Values estimated by a neural network for materials that may not exist

When rhombohedral CsKTaAgS4 (space group R-3m, #166) (at 300 K) is calculated with ML-r2SCAN+rVV10, the median v<sub>g</sub> (heat carriers) is 1.37 km/s.
When AgAlP2S6 (space group C2) (at 300 K) is calculated with ML-r2SCAN+rVV10, the median v<sub>g</sub> (heat carriers) is 2.66 km/s.
We ran ML-DFT (r2SCAN) on PrZnSbO (space group P4/nmm, #129) (T/K = 300) and found that its median v<sub>g</sub> (heat carriers) is 2.03 km/s.
We ran ML-DFT (r2SCAN) on tetragonal KRb3Na8V4O16 (space group P4/nbm, No. 125) (at 300 K) and found that its median v<sub>g</sub> (heat carriers) is 2.25 km/s.
We ran ML-r2SCAN+rVV10 on Ba<sub>5</sub>Ca<sub>3</sub>Te<sub>8</sub> (space group R-3m, #166) (T/K = 300) and found that its median v<sub>g</sub> (heat carriers) is 1.66 km/s.
When CaBiReO<sub>6</sub> (space group P-42<sub>1</sub>m, #113) (T/K = 300) is calculated with ML-DFT (r2SCAN), the median v<sub>g</sub> (heat carriers) is 1.70 km/s.
We ran ML-DFT (r2SCAN) on Sr<sub>3</sub>CaSn<sub>2</sub> (space group Ibam, #72) (T/K = 300) and found that its median v<sub>g</sub> (heat carriers) is 1.72 km/s.
When RhSbSe (space group P2<sub>1</sub>/c, #14) (T/K = 300) is calculated with ML-DFT (r2SCAN), the median v<sub>g</sub> (heat carriers) is 2.65 km/s.
We ran ML-r2SCAN+rVV10 on Al<sub>4</sub>Hg<sub>3</sub>Te<sub>8</sub>Se (space group P2/c, #13) (T/K = 300) and found that its median v<sub>g</sub> (heat carriers) is 1.220 km/s.
We ran ML-r2SCAN+U on Li3Mn4TlAs4S16 (space group Cmcm) (at 300 K) and found that its median v<sub>g</sub> (heat carriers) is 1.72 km/s.
We ran ML-DFT (r2SCAN) on triclinic BaRaAl2Sn2H2 (space group P-1, #2) (at 300 K) and found that its median v<sub>g</sub> (heat carriers) is 1.82 km/s.
We ran ML-r2SCAN+rVV10 on SrLaCuSe3 (space group Cm) (at 300 K) and found that its median v<sub>g</sub> (heat carriers) is 1.92 km/s.
When MgMoSbO<sub>6</sub> (space group P-31c, #163) (T/K = 300) is calculated with ML-r2SCAN+U, the median v<sub>g</sub> (heat carriers) is 3.36 km/s.
When ScSiAg<sub>2</sub>HS<sub>4</sub> (space group P-42<sub>1</sub>m, #113) (T/K = 300) is calculated with ML-r2SCAN+rVV10, the median v<sub>g</sub> (heat carriers) is 1.80 km/s.
When Ag<sub>2</sub>GaInSe<sub>4</sub> (space group I-4, #82) (T/K = 300) is calculated with ML-DFT (r2SCAN), the median v<sub>g</sub> (heat carriers) is 1.25 km/s.
We ran ML-DFT (r2SCAN) on NaAlP<sub>2</sub>O<sub>6</sub> (space group Fdd2, #43) (T/K = 300) and found that its median v<sub>g</sub> (heat carriers) is 3.51 km/s.
When MgMn<sub>3</sub>O<sub>4</sub> (space group Pbam, #55) (T/K = 300) is calculated with ML-r2SCAN+U, the median v<sub>g</sub> (heat carriers) is 3.71 km/s.
We ran ML-DFT (r2SCAN) on ZnSc<sub>2</sub>O<sub>4</sub> (space group Imma, #74) (T/K = 300) and found that its median v<sub>g</sub> (heat carriers) is 3.82 km/s.
When Zn2CoSiO5 (space group C2/m) (at 300 K) is calculated with ML-r2SCAN+U, the median v<sub>g</sub> (heat carriers) is 3.02 km/s.
When SrSc<sub>2</sub>O<sub>4</sub> (space group Pnma, #62) (T/K = 300) is calculated with ML-DFT (r2SCAN), the median v<sub>g</sub> (heat carriers) is 3.84 km/s.
When LiBa<sub>2</sub>CO<sub>4</sub>F (space group P2<sub>1</sub>/m, #11) (T/K = 300) is calculated with ML-DFT (r2SCAN), the median v<sub>g</sub> (heat carriers) is 2.29 km/s.
We ran ML-DFT (r2SCAN) on PdSiSe (space group Pca2<sub>1</sub>, #29) (T/K = 300) and found that its median v<sub>g</sub> (heat carriers) is 2.79 km/s.
When CdAs2F12 (space group C222) (at 300 K) is calculated with ML-r2SCAN+rVV10, the median v<sub>g</sub> (heat carriers) is 1.58 km/s.
When Sc<sub>6</sub>CaO<sub>12</sub> (space group Fmm2, #42) (T/K = 300) is calculated with ML-DFT (r2SCAN), the median v<sub>g</sub> (heat carriers) is 3.90 km/s.